Within ML-r2SCAN meta-GGA, H2ORa (P4/nmm, tetragonal) is found to have a predicted band-gap energy of 3.39 eV.
Pm-3m Pd3Sn(100) on Fm-3m ZrO2(111) was studied in ML-r2SCAN+rVV10 with HSE06 band edges (remark: this method failed a lab check), where its Schottky barrier to the conduction band equals 1.69 eV.
a SrTiO3/PbTixGe1−xO3 (x = 0.75) heterostructure on Ba0.5Sr0.5ZrO3(001) was studied in an ML model of a dielectric-dependent hybrid+SOC (remark: this method failed a lab check), where its hole barrier from SrTiO3 into PbTi0.75Ge0.25O3 equals -0.43 eV.
Within ML-r2SCAN+U, BaCrO6SnSr (F-43m, cubic) is found to have a CBM effective mass of 4.1 m_0.
trigonal TiSe2 (0001) on top of monoclinic Ba2TiO4 (010) was studied in ML-r2SCAN+rVV10 with HSE06 band edges (remark: this method failed a lab check), where its Schottky barrier to the conduction band equals 4.82 eV.
Be2CdMgS5Zn (P1, triclinic) was studied in ML-r2SCAN+rVV10, where its predicted band-gap energy equals 3.51 eV.
Ca10Cr3O27P6Se (P-3, trigonal) was studied in ML-r2SCAN meta-GGA, where its predicted band-gap energy equals 1.70 eV.
Within ML-r2SCAN+rVV10, 1L SnS2 supported on As (0001) is found to have a rigid work of separation of 0.30 J m-2.
1L SnSe supported on RhTe2 was studied in ML-r2SCAN+rVV10, where its rigid work of separation equals 0.43 J m-2.
amorphous SiO2/HfO2 with an oxide layer of 75% Sc and 25% Sr was studied in ML-r2SCAN meta-GGA (remark: a learned potential made the glass; this method failed a lab check; the HfO2 is largely crystalline), where its threshold voltage shift equals -0.453 V.
Within ML-r2SCAN+rVV10, C2/c SrSiO3(100) on R-3m SrCN2(01-12) (remark: this method failed a lab check) is found to have a W_sep of 0.85 J m-2.
Within ML-r2SCAN meta-GGA, the (0001) surface of CaGe5Bi6Sb2Au12 (P-3m1) is found to have a workfunction of 4.42 eV.